According to an ML model of a dielectric-dependent hybrid with spin–orbit coupling, the β-AlIn0.25Ga0.75O3/β-Al1.25In0.25Ga0.5O3 heterojunction, (−201) orientation, at the in-plane lattice constant of β-Al0.75Ga1.25O3 (remark: this method failed a lab check) has a conduction band offset of β-Al1.25In0.25Ga0.5O3 with respect to β-AlIn0.25Ga0.75O3 of 0.15 eV. At the ML model of a dielectric-dependent hybrid with spin–orbit coupling level, the β-In0.5Ga1.5O3/β-Al0.25Ga1.75O3 heterojunction, (010) orientation, at the in-plane lattice constant of β-Al0.25Ga1.75O3 (remark: this method failed a lab check) shows a conduction band offset of β-Al0.25Ga1.75O3 with respect to β-In0.5Ga1.5O3 of 0.78 eV. At the ML model of a dielectric-dependent hybrid with spin–orbit coupling level, the β-Al0.75Ga1.25O3/β-In0.25Ga1.75O3 heterojunction, (010) orientation, at the in-plane lattice constant of β-Al0.5In0.5GaO3 (remark: this method failed a lab check) shows a conduction band offset of β-In0.25Ga1.75O3 with respect to β-Al0.75Ga1.25O3 of -0.87 eV. According to an ML model of a dielectric-dependent hybrid with spin–orbit coupling, the LaAl0.25Y0.75O3/BaSnO3 heterojunction, (001) orientation, at the in-plane lattice constant of LaAl0.5In0.5O3 (remark: this method failed a lab check) has a conduction band offset of BaSnO3 with respect to LaAl0.25Y0.75O3 of -3.86 eV. According to an ML model of a dielectric-dependent hybrid with spin–orbit coupling, the β-Al0.75In0.25GaO3/β-Al0.5Ga1.5O3 heterojunction, (−201) orientation, at the in-plane lattice constant of β-Al0.75In0.25GaO3 (remark: this method failed a lab check) has a conduction band offset of β-Al0.5Ga1.5O3 with respect to β-Al0.75In0.25GaO3 of -0.21 eV. At the ML model of a dielectric-dependent hybrid with spin–orbit coupling level, the Sr0.5Pb0.5Ti0.75Ge0.25O3/CaGeO3 heterojunction, (001) orientation, at the in-plane lattice constant of LaAlO3 (remark: this method failed a lab check) shows a conduction band offset of CaGeO3 with respect to Sr0.5Pb0.5Ti0.75Ge0.25O3 of 0.11 eV. According to an ML model of a dielectric-dependent hybrid with spin–orbit coupling, Sr0.5Pb0.5Zr0.25Ti0.75O3/KNbO3 on LaScO3(001) (remark: this method failed a lab check) has a conduction band offset of KNbO3 with respect to Sr0.5Pb0.5Zr0.25Ti0.75O3 of -0.56 eV. At the ML model of a dielectric-dependent hybrid with spin–orbit coupling level, the KNbO3/Ba0.5Pb0.5Sn0.25Ti0.75O3 heterojunction, (001) orientation, at the in-plane lattice constant of CaTiO3 (remark: this method failed a lab check) shows a conduction band offset of Ba0.5Pb0.5Sn0.25Ti0.75O3 with respect to KNbO3 of 0.59 eV. According to an ML model of a dielectric-dependent hybrid with spin–orbit coupling, the SrTi0.25Ge0.75O3/SrZr0.25Ti0.75O3 heterojunction, (001) orientation, at the in-plane lattice constant of BiLuO3 (remark: this method failed a lab check) has a conduction band offset of SrZr0.25Ti0.75O3 with respect to SrTi0.25Ge0.75O3 of 0.04 eV. At the ML model of a dielectric-dependent hybrid with spin–orbit coupling level, the Y0.5Bi0.5Al0.5Lu0.5O3/AgTaO3 heterojunction, (001) orientation, at the in-plane lattice constant of SrTiO3 (remark: this method failed a lab check) shows a conduction band offset of AgTaO3 with respect to Y0.5Bi0.5Al0.5Lu0.5O3 of -1.23 eV. At the ML model of a dielectric-dependent hybrid with spin–orbit coupling level, the KTa0.25Sb0.75O3/PbSnO3 heterojunction, (001) orientation, at the in-plane lattice constant of BaSn0.25Ti0.75O3 (remark: this method failed a lab check) shows a conduction band offset of PbSnO3 with respect to KTa0.25Sb0.75O3 of 1.28 eV. At the ML model of a dielectric-dependent hybrid with spin–orbit coupling level, the β-Al0.25In0.25Ga1.5O3/β-Al1.5In0.5O3 heterojunction, (−201) orientation, at the in-plane lattice constant of β-Al1.25In0.5Ga0.25O3 (remark: this method failed a lab check) shows a conduction band offset of β-Al1.5In0.5O3 with respect to β-Al0.25In0.25Ga1.5O3 of 0.90 eV. At the ML model of a dielectric-dependent hybrid with spin–orbit coupling level, the PbHf0.75Sn0.25O3/LaSc0.5Lu0.5O3 heterojunction, (001) orientation, at the in-plane lattice constant of KTa0.5Nb0.5O3 (remark: this method failed a lab check) shows a conduction band offset of LaSc0.5Lu0.5O3 with respect to PbHf0.75Sn0.25O3 of 3.01 eV. According to an ML model of a dielectric-dependent hybrid with spin–orbit coupling, the Ba0.5Pb0.5Hf0.25Sn0.75O3/AgTaO3 heterojunction, (001) orientation, at the in-plane lattice constant of KNbO3 (remark: this method failed a lab check) has a conduction band offset of AgTaO3 with respect to Ba0.5Pb0.5Hf0.25Sn0.75O3 of -0.59 eV. According to an ML model of a dielectric-dependent hybrid with spin–orbit coupling, β-Al0.25In0.25Ga1.5O3/β-AlGaO3 on β-Al1.5Ga0.5O3(−201) (remark: this method failed a lab check) has a conduction band offset of β-AlGaO3 with respect to β-Al0.25In0.25Ga1.5O3 of 0.90 eV. At the ML model of a dielectric-dependent hybrid with spin–orbit coupling level, Ba0.5Ca0.5TiO3/KNbO3 on SrTiO3(001) (remark: this method failed a lab check) shows a conduction band offset of KNbO3 with respect to Ba0.5Ca0.5TiO3 of -0.66 eV. At the ML model of a dielectric-dependent hybrid with spin–orbit coupling level, LaAl0.75Sc0.25O3/YInO3 on Ba0.5Pb0.5Sn0.5Ti0.5O3(001) (remark: this method failed a lab check) shows a conduction band offset of YInO3 with respect to LaAl0.75Sc0.25O3 of -1.10 eV. According to an ML model of a dielectric-dependent hybrid with spin–orbit coupling, K0.5Na0.5NbO3/Ba0.5Sr0.5Hf0.75Ti0.25O3 on PbHfO3(001) (remark: this method failed a lab check) has a conduction band offset of Ba0.5Sr0.5Hf0.75Ti0.25O3 with respect to K0.5Na0.5NbO3 of 1.30 eV. At the ML model of a dielectric-dependent hybrid with spin–orbit coupling level, the K0.5Ag0.5Ta0.5Nb0.5O3/NaSbO3 heterojunction, (001) orientation, at the in-plane lattice constant of LaGa0.5Sc0.5O3 (remark: this method failed a lab check) shows a conduction band offset of NaSbO3 with respect to K0.5Ag0.5Ta0.5Nb0.5O3 of -0.93 eV. At the ML model of a dielectric-dependent hybrid with spin–orbit coupling level, Ba0.5Sr0.5HfO3/KTaO3 on CaIrO3(001) (remark: this method failed a lab check) shows a conduction band offset of KTaO3 with respect to Ba0.5Sr0.5HfO3 of -1.99 eV. According to an ML model of a dielectric-dependent hybrid with spin–orbit coupling, the BaTiO3/Sr0.5Pb0.5HfO3 heterojunction, (001) orientation, at the in-plane lattice constant of KTaO3 (remark: this method failed a lab check) has a conduction band offset of Sr0.5Pb0.5HfO3 with respect to BaTiO3 of 1.21 eV. At the ML model of a dielectric-dependent hybrid with spin–orbit coupling level, the Ca0.5Pb0.5HfO3/YBiO3 heterojunction, (001) orientation, at the in-plane lattice constant of PbHfO3 (remark: this method failed a lab check) shows a conduction band offset of YBiO3 with respect to Ca0.5Pb0.5HfO3 of -0.77 eV. At the ML model of a dielectric-dependent hybrid with spin–orbit coupling level, the β-Al0.75In0.5Ga0.75O3/β-Al1.5In0.25Ga0.25O3 heterojunction, (010) orientation, at the in-plane lattice constant of β-Ga2O3 (remark: this method failed a lab check) shows a conduction band offset of β-Al1.5In0.25Ga0.25O3 with respect to β-Al0.75In0.5Ga0.75O3 of 1.03 eV. According to an ML model of a dielectric-dependent hybrid with spin–orbit coupling, the NaNb0.75Sb0.25O3/KTaO3 heterojunction, (001) orientation, at the in-plane lattice constant of SrTiO3 (remark: this method failed a lab check) has a conduction band offset of KTaO3 with respect to NaNb0.75Sb0.25O3 of 0.15 eV.